Estimates from a network trained on simulations for real and hypothetical materials (not first-principles results).

Calculations on the (01-1) surface plane of ReNaO₄ (P-1) (from the bulk band edges) with ML-r2SCAN yield a valence band maximum below the vacuum level of 8.02 eV.

With ML-r2SCAN, we obtain for the (0001) surface plane of RhPtSrO₆ (P312) (from the bulk band edges) a valence band maximum below the vacuum level of 3.76 eV.

With ML-HSE06, we obtain for the (011) surface plane of ThAgFrS₃ (Cmcm) (from the bulk band edges) a valence band maximum below the vacuum level of 5.87 eV.

Calculations on the (001) surface plane of ZrSrO₃ (Pnma) (from the bulk band edges) with ML-r2SCAN yield a valence band maximum below the vacuum level of 6.24 eV.

With ML-r2SCAN+rVV10, we obtain for the (100) surface plane of PbS (Pnma) (from the bulk band edges) a valence band maximum below the vacuum level of 4.69 eV.

Calculations on the (10-1) surface plane of LaH(CN₂) (P2₁/m) (from the bulk band edges) with ML-HSE06 yield a valence band maximum below the vacuum level of 6.06 eV.

With ML-r2SCAN, we obtain for the (100) surface plane of NH₄AlGeO₄ (I-4) (from the bulk band edges) a valence band maximum below the vacuum level of 8.20 eV.

Calculations on the (010) surface plane of CdIr₂SiSeS₃ (Cm) (from the bulk band edges) with ML-r2SCAN yield a valence band maximum below the vacuum level of 5.58 eV.

With ML-r2SCAN, we obtain for the (10-10) surface plane of Nb₆Mg₃O₁₁ (P-3m1) (from the bulk band edges) a valence band maximum below the vacuum level of 3.86 eV.

With ML-HSE06, we obtain for the (100) surface plane of Zr₂K₈As₂O₁₃ (Cm) (from the bulk band edges) a valence band maximum below the vacuum level of 4.52 eV.

Calculations on the (010) surface of BiFeO3 (Pnma) (from the bulk band edges) with ML-HSE06 yield a valence band maximum below the vacuum level of 5.64 eV.

With ML-HSE06, we obtain for the (0001) surface of SO (R-3) (from the bulk band edges) a valence band maximum below the vacuum level of 6.73 eV.

With ML-HSE06, we obtain for the (102) surface plane of SrLi₂GeO₄ (I-42m) (from the bulk band edges) a valence band maximum below the vacuum level of 6.84 eV.

Calculations on the (1-10) surface plane of Mg₃B₃N₅ (P-1) (from the bulk band edges) with ML-r2SCAN yield a valence band maximum below the vacuum level of 4.77 eV.

With ML-r2SCAN+rVV10, we obtain for the (112) surface of FrCdAs (P4/nmm) (from the bulk band edges) a valence band maximum below the vacuum level of 3.12 eV.

Calculations on the (01-1) surface plane of Ga₄FeCuO₈ (P-1) (from the bulk band edges) with ML-r2SCAN+U yield a valence band maximum below the vacuum level of 5.33 eV.

Calculations on the (010) surface plane of Cd₂MgTm₂Se₂S₄ (C2/m) (from the bulk band edges) with ML-HSE06 (remark: 4f levels left out) yield a valence band maximum below the vacuum level of 6.08 eV.

Calculations on the (001) surface of B2VO(As2O7) (P21/c) (from the bulk band edges) with ML-HSE06 yield a valence band maximum below the vacuum level of 6.18 eV.

Calculations on the (110) surface of W(AsO4)F (C2/c) (from the bulk band edges) with ML-HSE06 yield a valence band maximum below the vacuum level of 8.96 eV.

With ML-HSE06, we obtain for the (100) surface of K3O(BrO2) (I4cm) (from the bulk band edges) a valence band maximum below the vacuum level of 4.01 eV.

With ML-HSE06, we obtain for the (001) surface plane of VScCsF₆ (Imma) (from the bulk band edges) a valence band maximum below the vacuum level of 3.57 eV.

Calculations on the (131) surface of MgS (Cmcm) (from the bulk band edges) with ML-HSE06 yield a valence band maximum below the vacuum level of 6.20 eV.

With ML-HSE06, we obtain for the (0001) surface of SrCaTi2O6 (R3) (from the bulk band edges) a valence band maximum below the vacuum level of 5.06 eV.

Calculations on the (10-12) surface plane of Cd₂SrAs₂ (P-3m1) (from the bulk band edges) with ML-r2SCAN+rVV10 yield a valence band maximum below the vacuum level of 4.07 eV.